Estimated by a model fitted to DFT

orthorhombic Y$_4$C$_5$ (100)/orthorhombic ZrGe (001) / ML-r2SCAN+rVV10 / separation work 1.45 J m⁻²
film of Pt$_3$Sn (111) on Al-terminated aluminium diboride-structured AlB$_2$ (0001) / ML-r2SCAN+rVV10 (remark: this method has passed no lab check, and failed one on pairs that react) / ideal work of separation (W$_{sep}$) 3.89 J m⁻²
P42/mnm TaO2(110) on C2/m TaTe2(20-1) / ML-r2SCAN+rVV10 / separation work 0.57 J m⁻²
tetragonal WB (112)/monoclinic MgV$_2$O$_6$ (001) / ML-r2SCAN+rVV10 (remark: this method failed a lab check: work of separation) / separation work 1.08 J m⁻²